A fitted model's guesses (not simulated directly)

| Formula | Functional | Remark | Result |
|---|---|---|---|
| non-crystalline Ge<sub>6</sub>Si<sub>6</sub>Sb<sub>7</sub>S<sub>81</sub> (at.%) | ML-HSE06 hybrid DFT | a learned potential made the glass | predicted energy gap excluding band tails 2.84 eV |
| amorphous Si62La30Sc8 oxynitride with 40% N | ML-HSE06 hybrid DFT | a learned potential made the glass | predicted bandgap energy with band tails included 4.21 eV |
| non-crystalline (SiO<sub>2</sub>)<sub>0.773</sub>(La<sub>2</sub>O<sub>3</sub>)<sub>0.227</sub> | ML-r2SCAN meta-GGA | a learned potential made the glass | predicted bandgap energy with band tails included 4.56 eV |
| non-crystalline (SiO<sub>2</sub>)<sub>0.663</sub>(Ga<sub>2</sub>O<sub>3</sub>)<sub>0.143</sub>(HfO<sub>2</sub>)<sub>0.194</sub> | ML-r2SCAN meta-GGA | a learned potential made the glass | predicted bandgap energy with band tails included 4.27 eV |
| amorphous Si64Y36 oxynitride with 18% N | ML-HSE06 hybrid DFT | a learned potential made the glass | predicted bandgap energy with band tails included 4.78 eV |
| amorphous Se53Mg35Ti12 oxide | ML-r2SCAN meta-GGA | a learned potential made the glass | predicted bandgap energy with band tails included 3.01 eV |
| amorphous Si47Y45Mg8 oxide | ML-r2SCAN meta-GGA | a learned potential made the glass | predicted bandgap energy with band tails included 4.60 eV |
| non-crystalline (SiO<sub>2</sub>)<sub>0.88</sub>(MgO)<sub>0.12</sub> | ML-HSE06 hybrid DFT | a learned potential made the glass | predicted bandgap energy with band tails included 5.84 eV |
| non-crystalline (SiO<sub>2</sub>)<sub>0.696</sub>(Al<sub>2</sub>O<sub>3</sub>)<sub>0.105</sub>(MgO)<sub>0.199</sub> | ML-r2SCAN meta-GGA | a learned potential made the glass | predicted bandgap energy with band tails included 4.50 eV |
| amorphous Si90Mg8Er2 oxide | ML-r2SCAN meta-GGA | a learned potential made the glass | predicted bandgap energy with band tails included 4.82 eV |
| non-crystalline Al<sub>0.59</sub>Si<sub>0.3</sub>Sr<sub>0.11</sub>O<sub>1.46</sub>N<sub>0.09</sub> | ML-HSE06 hybrid DFT | a learned potential made the glass | predicted bandgap energy with band tails included 4.77 eV |
| non-crystalline Ga<sub>17</sub>As<sub>32</sub>Sb<sub>16</sub>Se<sub>35</sub> (at.%) | ML-HSE06 hybrid DFT | a learned potential made the glass | predicted energy gap excluding band tails 1.76 eV |
| non-crystalline (SiO<sub>2</sub>)<sub>0.66</sub>(TiO<sub>2</sub>)<sub>0.34</sub> | ML-HSE06 hybrid DFT | a learned potential made the glass | predicted bandgap energy with band tails included 4.75 eV |
| non-crystalline (Al<sub>2</sub>O<sub>3</sub>)<sub>0.343</sub>(SiO<sub>2</sub>)<sub>0.601</sub>(Y<sub>2</sub>O<sub>3</sub>)<sub>0.056</sub> | ML-HSE06 hybrid DFT | a learned potential made the glass | predicted bandgap energy with band tails included 5.65 eV |
| non-crystalline Sr<sub>0.39</sub>Si<sub>0.35</sub>Y<sub>0.26</sub>O<sub>0.95</sub>N<sub>0.35</sub> | ML-r2SCAN meta-GGA | a learned potential made the glass | predicted bandgap energy with band tails included 2.85 eV |
| non-crystalline Ta<sub>0.59</sub>Si<sub>0.41</sub>O<sub>1.48</sub>N<sub>0.55</sub> | ML-r2SCAN meta-GGA | a learned potential made the glass | predicted bandgap energy with band tails included 2.54 eV |
| amorphous Si56Ti28La16 oxynitride with 19% N | ML-HSE06 hybrid DFT | a learned potential made the glass | predicted bandgap energy with band tails included 3.54 eV |
| non-crystalline Ge<sub>28</sub>Sb<sub>34</sub>Te<sub>34</sub>Se<sub>4</sub> (at.%) | ML-HSE06 hybrid DFT | a learned potential made the glass | predicted energy gap excluding band tails 1.20 eV |
| non-crystalline Si<sub>0.62</sub>La<sub>0.38</sub>O<sub>1.16</sub>N<sub>0.43</sub> | ML-r2SCAN meta-GGA | a learned potential made the glass | predicted bandgap energy with band tails included 3.38 eV |
| amorphous Si58Y24Al18 oxide | ML-HSE06 hybrid DFT | a learned potential made the glass | predicted bandgap energy with band tails included 5.80 eV |
| non-crystalline Te<sub>16</sub>Se<sub>84</sub> (at.%) | ML-HSE06 hybrid DFT | a learned potential made the glass | predicted energy gap excluding band tails 1.82 eV |
| non-crystalline Si<sub>46</sub>Te<sub>39</sub>Se<sub>15</sub> (at.%) | ML-HSE06 hybrid DFT | a learned potential made the glass | predicted energy gap excluding band tails 1.93 eV |
| non-crystalline (Y<sub>2</sub>O<sub>3</sub>)<sub>0.336</sub>(Ta<sub>2</sub>O<sub>5</sub>)<sub>0.303</sub>(SiO<sub>2</sub>)<sub>0.246</sub>(MgO)<sub>0.115</sub> | ML-r2SCAN meta-GGA | a learned potential made the glass | predicted bandgap energy with band tails included 4.02 eV |
| non-crystalline Ge<sub>7</sub>Si<sub>68</sub>As<sub>21</sub>Sb<sub>4</sub> (at.%) | ML-HSE06 hybrid DFT | a learned potential made the glass | predicted energy gap excluding band tails 1.93 eV |
| amorphous Si61O29Ta10 oxide | ML-r2SCAN meta-GGA | a learned potential made the glass | predicted bandgap energy with band tails included 4.44 eV |
| non-crystalline (SiO<sub>2</sub>)<sub>0.536</sub>(TiO<sub>2</sub>)<sub>0.433</sub>(Ta<sub>2</sub>O<sub>5</sub>)<sub>0.031</sub> | ML-HSE06 hybrid DFT | a learned potential made the glass | predicted bandgap energy with band tails included 4.53 eV |
| non-crystalline As<sub>37</sub>Sb<sub>5</sub>S<sub>58</sub> (at.%) | ML-r²SCAN+D3 | a learned potential made the glass | predicted energy gap excluding band tails 2.01 eV |
| non-crystalline Si<sub>0.56</sub>Al<sub>0.44</sub>ON<sub>0.52</sub> | ML-r2SCAN meta-GGA | a learned potential made the glass | predicted bandgap energy with band tails included 3.55 eV |
| amorphous Si18Ge19S63 | ML-r²SCAN+D3 | a learned potential made the glass | predicted energy gap excluding band tails 2.49 eV |
| amorphous Si53Ta42Al5 oxynitride with 23% N | ML-HSE06 hybrid DFT | a learned potential made the glass | predicted bandgap energy with band tails included 3.54 eV |
| amorphous Ge9Si23Te68 | ML-HSE06 hybrid DFT | a learned potential made the glass | predicted energy gap excluding band tails 1.57 eV |
| non-crystalline Ge<sub>53</sub>As<sub>18</sub>Se<sub>29</sub> (at.%) | ML-HSE06 hybrid DFT | a learned potential made the glass | predicted energy gap excluding band tails 1.57 eV |